Values estimated by a neural network for materials that may not exist

formula; symmetry; theory; result
P-4m2 Si3Ge(110) [diamond structure (100)] on Pnma YScO3(001), fit 2; -; ML-r2SCAN+rVV10 with HSE06 band edges; ΔEv (Si3Ge relative to YScO3) 3.46 eV
hexagonal cesium magnesium bromide; P63/mmc; ML-r2SCAN+rVV10; average electron effective mass 0.32 m_e